{"compound": "PtAl(100) on top of GaO2H(100)", "method": "ML-r2SCAN+rVV10", "interface dipole Δ [eV]": 0.4}
{"compound": "BAs(110) on top of RbLaO2(10-14)", "method": "ML-r2SCAN+rVV10", "interface dipole Δ [eV]": 1.3}
{"compound": "Fm-3m NaCl(100) on R-3m KDyS2(10-11)", "method": "ML-r2SCAN+rVV10", "interface dipole Δ [eV]": 0.4}
{"compound": "Cu(110) on top of Ca2PI(0001)", "method": "ML-r2SCAN+rVV10", "interface dipole Δ [eV]": 0.5}
{"compound": "RhSi(111) on top of Sr4P2O(001)", "method": "ML-r2SCAN+rVV10", "interface dipole Δ [eV]": 2.4}
{"compound": "Sr3SiO5(110) on top of CuInO2(01-12)", "method": "ML-r2SCAN+rVV10", "interface dipole Δ [eV]": -2.0}
{"compound": "InF3(10-14) on top of AgGaS2(110), lattice match 3", "method": "ML-r2SCAN+rVV10", "interface dipole Δ [eV]": 0.8}
{"compound": "Al(100) on top of SiB3(110), lattice match 2", "method": "ML-r2SCAN+rVV10", "interface dipole Δ [eV]": 0.3}
{"compound": "K2Se(110) on top of SiC(110) [F-43m]", "method": "ML-r2SCAN+rVV10", "interface dipole Δ [eV]": -2.8}
{"compound": "R-3m KNdTe2(0001) on Pm-3m PbTiO3(100)", "method": "ML-r2SCAN+rVV10", "interface dipole Δ [eV]": -1.7}
{"compound": "hexagonal CdS(10-10) on top of CsCuO(110)", "method": "ML-r2SCAN+rVV10", "interface dipole Δ [eV]": 2.4}
{"compound": "Al4C3(0001) on top of MgNb2O6(110), lattice match 2", "method": "ML-r2SCAN+rVV10", "interface dipole Δ [eV]": -0.1}
{"compound": "Pm-3m RuAl(100) on I4/mmm Ba2ZrS4(001)", "method": "ML-r2SCAN+rVV10", "interface dipole Δ [eV]": 1.7}
{"compound": "BaSnO3(110) on top of CdTe(110)", "method": "ML-r2SCAN+rVV10", "interface dipole Δ [eV]": -0.1}
{"compound": "MgTiO3(0001) on top of CaSO4(100)", "method": "ML-r2SCAN+rVV10", "interface dipole Δ [eV]": -0.9}
{"compound": "CuAl(11-2) on top of YNiBi(110)", "method": "ML-r2SCAN+rVV10", "interface dipole Δ [eV]": 0.9}
{"compound": "F-43m AlSb(110) on P42/mnm SnO2(100)", "method": "ML-r2SCAN+rVV10", "interface dipole Δ [eV]": -1.1}
{"compound": "F-43m LiZnN(110) on R-3m Sr3V2O8(01-12)", "method": "ML-r2SCAN+rVV10", "interface dipole Δ [eV]": 0.7}
{"compound": "SrCN2(01-12) on top of BaZrO3(110), lattice match 2", "method": "ML-r2SCAN+rVV10", "interface dipole Δ [eV]": -1.2}
{"compound": "FePt(101) on top of BaO(100)", "method": "ML-r2SCAN+rVV10", "interface dipole Δ [eV]": 3.2}
{"compound": "Sr3V2O8(01-15) on top of CaMoO4(001)", "method": "ML-r2SCAN+rVV10", "interface dipole Δ [eV]": -0.5}
{"compound": "YTaO4(001) on top of tetragonal BaTiO3(100), lattice match 3", "method": "ML-r2SCAN+rVV10", "interface dipole Δ [eV]": 0.1}
{"compound": "Tm2O2S(0001) on top of CuGaS2(110), lattice match 2", "method": "ML-r2SCAN+rVV10", "interface dipole Δ [eV]": -1.1}
{"compound": "Fm-3m SrF2(110) on R-3m YOF(0001)", "method": "ML-r2SCAN+rVV10", "interface dipole Δ [eV]": -1.1}